Machine-learning estimates, not calculations

According to estimated HSE, a Li interstitial defect neighboring a Li interstitial defect in monoclinic HfO2 has a complex binding energy (positive if bound) for Li(i) (q = +1) + Li(i) (q = +1) → (Li(i)-Li(i)) (q = +2) of -0.1 eV.